{"compound": "In2HgGeAs4(114) surface", "space_group": "I-42m", "method": "ML-r²SCAN+rVV10", "surface energy [J m-2]": 0.71}
{"compound": "AlFe2TaB4(001) surface", "space_group": "Pmmm", "method": "ML-r2SCAN meta-GGA", "surface energy [J m-2]": 2.09}
{"compound": "HgCd4S5", "space_group": "R3m", "system": "(01-15) surface", "method": "ML-r2SCAN meta-GGA", "surface energy [J m-2]": 0.49}
{"compound": "Al6Sc4MgO16(110) surface", "space_group": "Cm", "method": "ML-r2SCAN meta-GGA", "surface energy [J m-2]": 1.38}